Estimates, from a fitted model

Columns: ML-estimated formation enthalpy [eV/atom]; ML-estimated thermal conductivity [W/m·K]; ML-estimated shear modulus μ [GPa]; ML-estimated bulk modulus [GPa]; ML-estimated volume per atom [Å³/atom]
InCo3 is 0.02 19.3 46.5 144 13.16
Eu2Se2Pt3 is -1.22 2.98 33.1 91 21.9
Se2As is -0.11 1.68 11.5 17.0 26.0
Fe3Sn4 is -0.02 5.5 51 97 17.93
P5I12 is -0.11 0.95 6.1 9.4 38.5
Ba2NbAl2F15 is -3.83 1.69 25.8 43.3 13.53
F2Pt is -1.22 9.1 24.1 106 13.64
La4Se3Cl6 is -2.60 1.22 24.4 53 26.3